According to ML-HSE06 with spin-orbit coupling, triclinic ordered Zn0.5Hg0.5SiSbAs (P1, triclinic) has a predicted E_g of 0.61 eV.
According to ML-HSE06, tetragonal SrCuSbAsS6 (I-4, tetragonal) has a predicted E_g of 0.68 eV.
At the ML-HSE06 level, Na2ZrN2 (Ibam) shows a predicted E_g of 2.55 eV.
At the ML-HSE06 level, triclinic BeIn2Al6TiN10 (P1, triclinic) shows a predicted E_g of 4.25 eV.
According to ML-GW (G₀W₀@r²SCAN), monoclinic Cu3PSSe3 (Cm, monoclinic) has a predicted E_g of 0.71 eV.
At the ML-HSE06 level, monoclinic Cs2CoAs4O12 (P21/c, monoclinic) shows a predicted E_g of 4.03 eV.
According to ML-HSE06, monoclinic K3Al4(PO4)2F9 (P21/m, monoclinic) has a predicted E_g of 7.56 eV.
According to ML-HSE06, Be2TeAs6 (C2/m) has a predicted E_g of 0.40 eV.